Surrogate-model predictions

We ran estimated HSE06 on the nearest-neighbour configuration of Se substituting for N and Cd on the Ga sublattice in wurtzite GaN and found that its neutral-state association energy is 3.28 eV.
When a nearest-neighbor pair of Te on the C site and Au substituting for C in 4H-SiC is calculated with estimated HSE06 (remark: shallow levels aren't counted), the E_C − ε(+3/+2) is 2.91 eV.
We ran surrogate HSE06 on a nearest-neighbor pair of interstitial copper and arsenic replacing an oxygen atom in monoclinic HfO2 and found that its binding energy for As_O(+3) + Cu_i(+2) → As_O–Cu_i(+5) is -0.74 eV.
We ran ML-predicted HSE06 on the first-neighbour pair formed by one Zr atom in place of a host Mo atom and the Hf-on-Mo substitution in bulk 2H-MoS2 and found that its binding energy (positive if they attract) (Hf_Mo(0) + Zr_Mo(-2) + h⁺ → Hf_Mo–Zr_Mo(-1)) is 0.34 eV.
When diffusing Fe interstitials carrying total charge +2 in germanium is calculated with ML-HSE06, the long-range migration barrier is 0.49 eV.
We ran ML-estimated HSE06 on a nearest-neighbor pair of interstitial Li and a B atom occupying a Zr site in baddeleyite (ZrO2) and found that its binding energy (attraction positive) for B_Zr(-1) + Li_i(0) → B_Zr–Li_i(-1) is 1.65 eV.
We ran ML-r2SCAN on diffusing Pt interstitials [0] in litharge-type SnO and found that its migration barrier is 0.89 eV.
We ran ML-estimated HSE06 on aluminum replacing a silicon atom paired with gallium at an oxygen site in ZrSiO4 (space group I41/amd) and found that its reaction energy gain for Al_Si(-1) + Ga_O(+3) → Al_Si–Ga_O(+2) is 1.87 eV.
When Fe_Ti with a neighbouring V_Ti in rock-salt TiN is calculated with ML-predicted r2SCAN, the migration enthalpy is 3.25 eV.
We ran ML-HSE06 on P on In's site next to interstitial Fe in zinc-blende InP and found that its neutral binding energy is 0.88 eV.
When Fe replacing an Al atom next to Ge in place of one Al atom in α-Al2O3 is calculated with surrogate HSE06, the complex binding energy for total charge +1 is 0.04 eV.
When a complex of Ba at a site normally held by Si and the Ta_Si substitutional defect at nearest-neighbour separation in β-Si3N4 is calculated with ML-estimated HSE06, the reaction energy gain for Ba_Si(-2) + Ta_Si(0) → Ba_Si–Ta_Si(-2) is 0.59 eV.
When a Be atom at an interstitial site paired with a F_i interstitial in α-quartz SiO2 is calculated with ML-estimated HSE06, the fixed-charge binding energy (q = -1) is 0.5 eV.
When one Al atom in place of a host Ga atom with substitutional N on the O site as its nearest neighbour in monoclinic Ga2O3 is calculated with ML-HSE06 (remark: shallow levels aren't counted), the transition level above valence band (+1/0) is 1.67 eV.
When a complex of Bi in place of one Si atom and an extra, interstitial Cl atom in silicon is calculated with ML-predicted HSE06, the binding energy with pair and constituents neutral is 0.58 eV.
When S on N's site next to Ta on Al's site in wurtzite AlN is calculated with ML-estimated HSE06, the complex binding energy with E_F at the conduction band's bottom is 1.56 eV.
We ran estimated HSE06 on S on O's site next to S on O's site in bixbyite In2O3 and found that its fixed-charge binding energy (q = 0) is 0.21 eV.
We ran ML-predicted r2SCAN on the interstitial Ru atom [+4] in zinc-blende CdTe and found that its migration enthalpy is 1.29 eV.
We ran surrogate HSE06 on Lu at a site normally held by Hf immediately neighbouring Sc substituting for Zr in HfZrO4 (space group Pc) (an ordered alloy) and found that its binding energy (positive if they attract) (Lu_Hf(-1) + Sc_Zr(-1) → Lu_Hf–Sc_Zr(-2)) is -0.15 eV.
When one Ge atom in place of a host C atom adjacent to a single C vacancy in diamond (C) is calculated with estimated HSE06, the binding energy (positive if they attract) (Ge_C(0) + v_C(-1) → Ge_C–v_C(-1)) is 6.71 eV.
When Zn on Sc's site next to interstitial Fe in bixbyite Sc2O3 is calculated with estimated HSE06 (remark: shallow levels aren't counted), the transition level below conduction band (+3/+2) is 5.5 eV.
When the Nb_Ti-Si_Sr complex in tetragonal SrTiO3 (space group I4/mcm) is calculated with ML-estimated HSE06 (remark: shallow levels aren't counted), the +3/+1 level relative to the VBM is 2.99 eV.
When Na on interstitial sites in charge state +1 in GaP (zinc-blende) is calculated with estimated HSE06, the long-range migration barrier is 1 eV.
We ran surrogate HSE06 on the V_Ga defect with Cu at a site normally held by Ga as its nearest neighbour in GaSb-I and found that its binding energy (positive if they attract) (Cu_Ga(-2) + v_Ga(-2) → Cu_Ga–v_Ga(-4)) is -0.54 eV.